Values estimated by a neural network for real and hypothetical materials (not simulated directly):

## TiAsS (space group #2)
ML-r2SCAN+rVV10 results
remark: without LO-TO splitting
highest Γ-point phonon frequency: 374 1/cm

## amorphous tin-arsenic-selenium-sulfur (53 at.% Sn, 8 at.% As, 37 at.% Se and 2 at.% S)
ML-r2SCAN results
remark: a learned potential made the glass
ε(0): 32.5

## amorphous SiO2/HfO2 with a mixed-oxide dipole layer (75% Lu, 25% Bi)
ML-r2SCAN results
remark: a learned potential made the glass; this method failed a lab check; the HfO2 is largely crystalline
ΔVT: -0.414 V

## interface of β-Al1.25In0.25Ga0.5O3 with β-Al1.25In0.5Ga0.25O3 on a (010) β-Al1.25Ga0.75O3 substrate
an ML model of a dielectric-dependent hybrid + spin-orbit coupling results
remark: this method failed a lab check
band offset VBM(first layer) − VBM(second layer): -0.04 eV

## La2O2Te(102) [I4/mmm]/PbI2(0001) [P63mc]
ML-r2SCAN+rVV10 with HSE06 band edges results
band offset VBM(film) − VBM(substrate): 2.48 eV

## (10-11)-oriented CaBi2O6 surface (space group #162), from the bulk band edges
ML-HSE06 results
ionization potential (IP): 8.59 eV

## (10-1)-oriented Ba2V3O10 surface (space group #12)
ML-r2SCAN results
surface energy per unit area: 0.43 J/m^2

## a-Si-La-Sr-O (cation ratio Si:La:Sr = 49:45:6)
an ML model of a learned potential results
ρ: 4.48 g/cm³

## Ta6NbGa5IrPd13 (space group #123)
ML-r2SCAN results
predicted band gap: 0.00 eV

## Ag3Sr/a-Al2O3 interface
ML-r2SCAN results
remark: a learned potential made the glass; this method failed a lab check
eWF: 3.36 eV

## magnesium in nickel at 500 K
ML-r2SCAN results
grain boundary segregation free energy: -0.58 eV

## NaMnS2 (space group C2/m), (20-1) surface
ML-r2SCAN results
ionization potential (IP): 4.74 eV

## monolayer HfSe2 on Ga(010)
ML-r2SCAN+rVV10 results
work of separation without relaxation: 0.61 J/m^2

## monolayer WSSe (Se side down) on HfSiS
ML-r2SCAN+rVV10 with HSE06 band edges results
remark: this method failed a lab check
n-type Schottky barrier: 1.48 eV

## CsCuFe2Se3S (space group #44)
ML-r2SCAN results
total (electronic + ionic) dielectric constant: 11.4

## BaSc3CuS6 (space group #62)
ML-r2SCAN results
mh*: 1.23 m_e

## TiCr2 on InGaP2(001)
ML-r2SCAN with HSE06 band edges results
remark: this method failed a lab check
n-type Schottky barrier: 0.77 eV

## Pd/AlGaN2(10-10)
ML-r2SCAN results
interfacial energy: 1.35 J/m^2

## interface of Sn with Si1−xGex (x = 0.84375) on a (001) GaP substrate
ML-HSE06 + spin-orbit coupling results
remark: this method failed a lab check
band offset VBM(first layer) − VBM(second layer): 0.23 eV

## Pt3Ta/a-SiO2 interface
ML-r2SCAN results
remark: a learned potential made the glass
ideal work of separation with unrelaxed surfaces: 0.63 J/m^2

## YMg3Nb3CdO10 (space group P1)
ML-r2SCAN results
high-frequency dielectric constant ε∞: 6.09

## Fm-3m ScN(100) on F-43m AlAs(100)
ML-r2SCAN+rVV10 with HSE06 band edges results
band offset VBM(film) − VBM(substrate): -0.51 eV

## Ca2CdS3 (space group P-3m1)
ML-r2SCAN results
conduction-band effective mass: 0.46 m_e

## NaSbF6 (space group R-3)
ML-r2SCAN results
total (electronic + ionic) dielectric constant: 4.07

## MoMn6Ge (space group P4/mmm), (101) surface
ML-r2SCAN results
surface energy per unit area: 1.79 J/m^2

## Hf5O2S8 (space group C2/m), (001) surface
ML-RPBE results
RPBE adsorption energy of OH: 1.06 eV

## I4/mmm Cs2HgO2(101) on Pnma TiSi(001)
ML-r2SCAN+rVV10 results
remark: this method failed a lab check
interface separation energy: 1.18 J/m^2

## RaAc2O4 (space group #62)
ML-HSE06 results
predicted band gap: 4.19 eV

## Zr3Ir/diamond(001)
ML-r2SCAN results
interfacial energy: 2.84 J/m^2

## amorphous silver-gallium alloy (66 at.% Ag and 34 at.% Ga)
ML-r2SCAN+rVV10 results
remark: a learned potential made the glass
formation energy: 0.05 eV per atom

## CeCdZr3N6 (space group #11)
ML-r2SCAN, quasi-harmonic to first order results
direction-averaged linear expansion coefficient αL(300 K) computed with the r2SCAN functional: 8.9 ppm/K

## amorphous Zn56Ti44 oxide
ML-r2SCAN+rVV10 results
remark: a learned potential made the glass
modulus of elasticity: 104 GPa